Estimated by a model fitted to DFT

monoclinic HfO₂, barium-nitrogen pair (Ba_{Hf}–Nᵢ) by surrogate HSE06 (remark: shallow levels aren't counted) => (−1/0) acceptor level above the valence band 2.4 eV